Approximate values: calculated results with some random noise added.

The metastable (+6/+5) charge transition level below the CBM for the La–N complex (La_{Zr}–N_{O}) in HfZrO4 (Pc, ordered alloy) (remark: the host may rearrange around La_Zr–N_O(+6); La_Zr–N_O(+6) may not be converged), according to approximate HSE, is about 3.95 eV.
For the pairing energy for neutral pair from neutral constituents (isolated defects minus complex) of the Si–vacancy complex (Si_{As}–V_{As}) in zinc-blende GaAs (remark: v_As can rearrange into a lower defect), approximate HSE yields 1.18 eV.
For a MoSi2N4/HfNCl van der Waals heterostructure, the electron barrier from HfNCl into MoSi2N4 expected from approximate r2SCAN+rVV10 with HSE06 band edges is 0.6 eV.
The approximate HSE metastable (−1/−2) charge transition level above the VBM for the Al–H complex (Al_{Si}–H_{i}) in sinoite (Si2N2O) is about 3.21 eV.
The valence band offset (hole barrier) that approximate r2SCAN with hybrid band edges assigns to the Al2Sn2O7–1L-WSe2 interface (remark: a learned potential made the glass; this method failed its lab check) is 3.58 eV.
Checked the approximate r2SCAN+rVV10 with HSE06 band edges hole barrier from K2Pt into Bi2Te3 for Fm-3m K2Pt(111) on R-3m Bi2Te3(0001) and got 1.0 eV.
With the approximate HSE06 + SOC functional, the energy change on segregation from the bulk for substitutional B on Si site 1 of plane 3, with 4 Si nearest neighbors, in wide sample 1 of an amorphous Ti0.50Si0.50 contact to Si works out to -1.2 eV.
Approximate r²SCAN lowest energy found at a separation of 5.67 Å relative to the nearest-neighbor pair (charge state -1) for the C–N complex (C_{As}–N_{As}) in zinc-blende GaAs (F-43m): about -0.04 eV.
Using approximate r2SCAN+rVV10 with HSE06 band edges, we find that the n-type barrier height for P6/mmm YGa2(11-20) on P63/mmc CaIn2P2(0001) (remark: this method failed a lab check: a barrier's change between two metals on one substrate) is 0.74 eV.
Method: approximate r²SCAN; property: E_bind of the vacancy-impurity complex (attractive if > 0); structure: V_{Rh}-mediated Ti_{Rh} diffusion in fcc Rh; value: about -0.02 eV.
When In in place of Si at the interface of GaP on Si(001) (0.84×10¹⁴ per cm²) is treated with approximate r²SCAN, the segregation energy from bulk Si is -0.85 eV.
The pairing energy for (Mg_{Hf}–Y_{Hf}) (q = -3) formed from Mg_{Hf} (q = -2) + Y_{Hf} (q = -1) (isolated defects minus complex) obtained with approximate PBE0 for Mg on Hf's site next to Y on Hf's site in HfZrO4 (Pc, an ordered alloy) (remark: Mg_Hf–Y_Hf(-3) can rearrange into a lower defect; Mg_Hf–Y_Hf can rearrange into a lower defect) is about -0.3 eV.
